Machine-learning estimates, not calculations

Compound, Space group, Case, Theory, Equilibrium binding energy at mid-gap [eV]
HfO2, Pca21, Zr substituting for Hf next to a single H interstitial, ML-estimated HSE06, -0.02